# Surrogate-model predictions for possibly hypothetical materials (not calculations)

MnNbGa2Fe2C2 [Pm], (10-2) surface | ML-r2SCAN | surface formation energy: 1.64 J/m^2
In2Te2Se(010) [Imm2] | ML-r²SCAN+rVV10 | surface formation energy: 0.44 J/m^2
Al27P26N [F-43m], (310) surface | ML-r2SCAN | surface formation energy: 1.37 J/m^2
Y3Os4Ir2(01-11) [P-3m1] | ML-r²SCAN+rVV10 | surface formation energy: 2.31 J/m^2
PtTi15O32 [Fmmm], (101) surface | ML-r2SCAN | surface formation energy: 1.11 J/m^2
As2HgSnGe2Se2(010) [C2] | ML-r2SCAN | surface formation energy: 0.37 J/m^2
CuSc2O4(201) [C2/m] | ML-r2SCAN | surface formation energy: 0.96 J/m^2
Zr2Si3(152) [Imm2] | ML-r2SCAN | surface formation energy: 1.62 J/m^2